Approximate values: calculated results with some random noise added.

The dopant segregation energy referenced to the bulk for the antimony dopant replacing silicon at film site 8, next to 7 Ti and 1 Si atoms, in sample 1 of an amorphous Ti0.50Si0.50 contact to silicon, according to approximate HSE06 with spin–orbit coupling, is -0.08 eV.
With the approximate HSE06 (Ansatz, unrelaxed) functional, the dopant segregation energy referenced to the bulk for P for Ge in plane 4 (site 3, with 1 Ge and 3 Si as neighbours) at a contact of amorphous Ti0.50(Si,Ge)0.50 on Si0.5Ge0.5, sample 2 works out to -0.04 eV.
Based on approximate HSE06 (Ansatz, unrelaxed, k points: 2), the dopant segregation energy referenced to the bulk for Ga_Ge at the a-Ti0.33(Si,Ge)0.67/Si0.5Ge0.5 interface (layer 1, site 3, neighbors: 1 Ti + 2 Ge + 1 Si, sample 2) is estimated at -0.19 eV.
Applied to Sb in a void of the film (site 1, with 2 Ti and 7 Si as neighbours) at a contact of amorphous Ti0.50Si0.50 on Si, wide sample 2, approximate r2SCAN (VASP, relaxed) gives the dopant segregation energy referenced to the bulk as -0.75 eV.
The predicted dopant segregation energy referenced to the bulk for the gallium dopant replacing germanium at film site 11, next to 8 Ti and 1 Ge atoms, in sample 1 of an amorphous Ti0.50Ge0.50 contact to germanium, using approximate r2SCAN (VASP, relaxed), is about 0.4 eV.
For a system consisting of As for Si in plane 2 (site 3, with 1 Ti, 2 Ge and 2 Si as neighbours) at a contact of amorphous Ti0.62(Si,Ge)0.38 on Si0.5Ge0.5, sample 2, the approximate r2SCAN (Ansatz, on VASP's structure, k points: 4) dopant segregation energy referenced to the bulk is -1.00 eV.
The approximate r2SCAN (VASP, relaxed) number for the dopant segregation energy referenced to the bulk of B for Si in plane 4 (site 8, with 4 Si as neighbours) at a contact of amorphous Ti0.50Si0.50 on Si, wide sample 7 is about -0.1 eV.
The approximate r2SCAN (VASP, unrelaxed) data give the dopant segregation energy referenced to the bulk for As_Si at the a-Ti0.50Si0.50/Si contact (plane 5, site 1, 4 Si neighbours, wide sample 1) as about -0.1 eV.
We consider substitutional Al on Si site 1 (1 Ti and 4 Si neighbors) in layer 1 of the a-Ti0.50Si0.50/Si interface (sample 23), for which the approximate HSE06 with spin–orbit coupling dopant segregation energy referenced to the bulk is about -1.32 eV.
With the approximate HSE06 (Ansatz, unrelaxed) functional, the dopant segregation energy referenced to the bulk for the boron impurity in a cavity of the amorphous Ti0.50Si0.50 overlayer at its contact with the silicon substrate (site 2, neighbouring 1 Ti and 2 Si, sample 4) works out to about 0.48 eV.
For the dopant segregation energy referenced to the bulk of Se for Si in plane 2 (site 1, with 4 Si as neighbours) at a contact of amorphous Ti0.50Si0.50 on Si, sample 19, approximate r2SCAN (Ansatz, on VASP's structure) yields about -1.9 eV.
The approximate r2SCAN (VASP, unrelaxed) value of the dopant segregation energy referenced to the bulk for substitutional Ga on Si site 3 (4 Ti and 2 Si neighbors) in layer 1 of the a-Ti0.50Si0.50/Si interface (sample 14) is about -0.9 eV.
In the case of the aluminum dopant replacing silicon at film site 3, next to 5 Ti and 2 Si atoms, in sample 1 of an amorphous Ti0.33Si0.67 contact to silicon, the dopant segregation energy referenced to the bulk from approximate r2SCAN (VASP, relaxed, force limit: 0.01) is about -0.91 eV.
The approximate r2SCAN (VASP, relaxed) data give the dopant segregation energy referenced to the bulk for substitutional Se on Ge site 3 (1 Ti and 4 Ge neighbors) in layer 2 of the a-Ti0.50Ge0.50/Ge interface (sample 1) as about -1.51 eV.
